Calculated results with some random noise added

approximate HSE06 gives a nearest-neighbor pair of Si replacing a Ga atom and a Si atom occupying a Ga site in β-Ga2O3 a complex binding energy for total charge +2 of -0.13 eV.
approximate HSE06 gives N on O's site next to a vacancy of O in monoclinic HfO2 [P21/c] (remark: N_O–v_O(+6) may not be converged; the host may rearrange around N_O–v_O(+5)) an energy of the +6/+5 transition above the valence band top of 1.1 eV.
approximate HSE06 gives an O interstitial beside substitutional W on the In sublattice in InGaZnO4 [P2/m] (an ordered alloy) a thermodynamic +3/+1 level above the valence band of 1.8 eV.
approximate HSE06 gives substitutional tin on the silicon sublattice beside a sulfur atom occupying a silicon site in silicon a binding energy for E_F pinned at mid-gap of 0.18 eV.
approximate HSE06 gives a complex of Ga occupying one Al site and Ca at a site normally held by Al at nearest-neighbour separation in wurtzite AlN a transition level above valence band (+1/0) of 0.45 eV.
approximate HSE06 gives Be on Ga's site next to Ca on Ga's site in wurtzite GaN a binding energy (positive if they attract) (Be_Ga(-1) + Ca_Ga(-1) → Be_Ga–Ca_Ga(-2)) of -0.38 eV.
approximate HSE06 gives the V_Mg-V_Mg pair in MgO [Fm-3m] a binding energy of the -2 complex of 0.71 eV.
approximate HSE06 predicts that migration of interstitial silver in GeO2 [P42/mnm] (rutile, charge +2, unpaired electrons: 1) has a migration barrier (along [0 0 1]) of 0.25 eV.